# Predictions of a model fitted to DFT for possibly hypothetical materials (not simulated directly)

formula & space group & case & method & migration energy [eV] \\
\hline
NaCa2NpO6 & R3 & v(O) migration, ion charge: -2, path: the easiest & ML-r2SCAN on a learned potential's paths & 0.80 \\
Sr2Ge & Fm-3m & Sr migration by the interstitial mechanism, charge: 2, path: the easiest & ML-r2SCAN on a learned potential's paths & 0.51 \\
Li3U2PuS6 & C2/m & v(S) migration, path: the easiest & ML-r2SCAN on a learned potential's paths & 1.42 \\
Eu4OCl6 & P6_3mc & interstitial Eu diffusion, ion charge: 2, path: the easiest & ML-r2SCAN+rVV10 on a learned potential's paths & 1.94 \\
Nd3ZnS2 & P-3m1 & v(S) migration, path: the easiest & ML-r2SCAN on a learned potential's paths & 2.28 \\
Fe2Ti3O8 & C2/m & v(Fe) migration, ion charge: 2, path: the easiest & ML-r2SCAN+rVV10 on a learned potential's paths & 0.99 \\
IrSe2 & Pa-3 & v(Ir) migration, path: the easiest & ML-r2SCAN on a learned potential's paths & 2.75 \\
Y5Ge6 & Cmmm & v(Ge) migration, path: the easiest & ML-r2SCAN on a learned potential's paths & 0.59 \\
Ca5Cr2N7 & P-1 & interstitial Ca diffusion, ion charge: 3, path: the easiest & ML-r2SCAN on a learned potential's paths & 0.60 \\
CaMg4S5 & C2/m & v(S) migration, ion charge: 2, path: the easiest & ML-HSE06 on a learned potential's paths & 1.48 \\
Sc3MoAs2 & Pbam & v(Mo) migration, path: the easiest & ML-r2SCAN on a learned potential's paths & 2.29 \\
ordered MnSe0.875S0.125 & F-43m & v(Mn) migration, ion charge: 2, path: the easiest & ML-r2SCAN on a learned potential's paths & 0.78 \\
CaCrO4 & I41/a & Ca migration by the interstitial mechanism, charge: 2, path: the easiest & ML-HSE06 on a learned potential's paths & 0.51 \\
Pb(OH)I & Pnma & v(I) migration, ion charge: 2, path: the easiest & ML-HSE06 on a learned potential's paths & 0.63 \\
BeHgSi2As4 & I-4 & Be migration by the interstitial mechanism, charge: 3, path: the easiest & ML-HSE06 on a learned potential's paths & 0.64 \\
InAl3P4 & P-43m & Al migration by the interstitial mechanism, charge: 3, path: the easiest & ML-HSE06 on a learned potential's paths & 1.69 \\
La2WO6 & P2_1/c & v(La) migration, ion charge: 3, path: the easiest & ML-r2SCAN on a learned potential's paths & 1.61 \\
TiNbSbO6 & Cc & Ti migration by the vacancy mechanism, charge: 2, path: the easiest & ML-r2SCAN on a learned potential's paths & 2.33 \\
ordered Ga0.5Al0.5P & P-4m2 & v(Al) migration, ion charge: 3, path: the easiest & ML-r2SCAN+rVV10 on a learned potential's paths & 1.88 \\
BaSrNbAlO6 & Pmma & interstitial Ba diffusion, ion charge: 2, path: the easiest & ML-r2SCAN on a learned potential's paths & 0.63 \\
Cu3Zn & Cmcm & v(Cu) migration, path: the easiest & ML-r2SCAN on a learned potential's paths & 0.68 \\
ordered CaTe0.25S0.75 & Pm-3m & v(S) migration, ion charge: -2, path: the easiest & ML-r2SCAN+rVV10 on a learned potential's paths & 1.93 \\
NiBr2 & R-3m & Ni migration by the vacancy mechanism, charge: 2, path: the easiest & ML-HSE06 on a learned potential's paths & 0.99 \\
Dy2MgSe4 & Fd-3m & interstitial Se diffusion, path: the easiest & ML-r2SCAN on a learned potential's paths & 0.38 \\